compound  space group  case  method  heat capacity weighted anharmonic linewidth percent of frequency
tetragonal LaAs2HO5  P4/mcc, No. 124  at T = 300 K  ML-r2SCAN meta-GGA  4.86